Estimates, from a fitted model

Columns: ML-estimated lattice thermal conductivity [W/(m K)]; ML-estimated bulk modulus B [gigapascals]; ML-estimated atomic volume [Å³]; ML-estimated melting point [K]
SnPt$_3$P$_7$ = 14.8 160 17.10 1464
Te$_4$WO$_6$ = 1.93 38 17.89 945
ZnSiSb$_2$ = 11.3 59 27.0 944
Ba5Al2Sb6 = 0.79 33 36.6 1395
Ag$_{0.0092}$Lu$_{0.0008}$Bi$_2$Te$_2$Se = 0.96 39 32.3 884
LuSbC = 10.3 90 19.51 1779
CaLiAs = 3.30 46 20.7 1606
SnCdCu$_2$O$_4$ = 5.9 130 13.68 1385
InCu$_{0.46}$Ag$_{0.54}$Te$_2$ = 1.96 38 31.2 1014
La$_{0.64}$Lu$_{0.36}$As = 3.67 80 26.6 2234
Ca$_5$Al$_{1.9}$Ga$_{0.1}$As$_6$ (Pbam) = 1.83 55 24.1 1628
YGe$_4$Pt = 2.68 110 18.97 1287
VFeSb$_6$ = 1.93 80 22.3 1030
Na2Si2Se5 = 0.85 20 26.5 768
ZrCo$_{0.96}$V$_{0.04}$Ga = 6.5 140 15.73 1576
Cd$_5$Cs$_2$As$_4$ = 0.82 30 28.3 1088
Tb$_5$Ge$_2$Sb$_2$ (Cmce) = 2.12 70 26.2 1910
BiAgMg$_3$Se$_5$ = 0.82 52 23.8 1289
Ag$_{0.53}$InZn$_{0.47}$Se$_2$ = 1.41 49 26.6 1232
ZrCo$_{0.96}$Ir$_{0.04}$Sb = 12.3 140 18.56 1957
Na$_3$P$_7$Si = 1.84 34 21.3 970
CePtIn$_{3.9}$Zn$_{0.1}$ = 1.90 77 23.4 1264
Pr$_{0.9}$Fe$_4$Sb$_{9.6}$P$_{2.4}$ = 1.57 100 20.6 1194
AgGe$_2$ = 1.46 77 19.46 707